Learned estimates of DFT results for materials that may not exist (not simulated directly)

ML-r2SCAN+U run on MgZr₂(P₂O₇)₂ (R3) finished: E = 113 GPa
ML-r2SCAN meta-GGA run on Sr₃SnGe₂Se₄ (C222) finished: E = 56 GPa
ML-r2SCAN meta-GGA run on Nb₂Co₅GaB₂ (P4/mbm) finished: E = 304 GPa
ML-r2SCAN+rVV10 run on Ba2Ga2Se5 (Pbca) finished: E = 48 GPa